formula & symmetry & system & method & remark & result \\
\hline
HfIr$_{3}$ (111) (Pm$\bar{3}$m) on Ir$_{3}$Si (101) (I4/mcm) & - & - & ML-r²SCAN+rVV10 & this method failed a lab check & interface separation energy 5.55 J/m2 \\
YScO$_{3}$ & P6$_{3}$cm, #185 & Cl$_{\mathrm{O}}$ center & ML-DFT-HSE06 & further charges may be stable & (-/0) CTL above the VBM 4.81 eV \\
Ba2Au2In & P4/mbm & (210) surface & ML-DFT-r2SCAN & - & γ$_{surf}$ 0.52 J/m2 \\
ErH₂/ZnTe (001) & - & - & ML-r²SCAN with HSE06 band edges & this method failed a lab check; 4f levels left out & E$_{c}$ − E$_{F}$ at the interface 0.62 eV \\